The room-temperature ML-estimated α_L in La2.9Ba0.1GaO6 is 11.2 ppm/°C.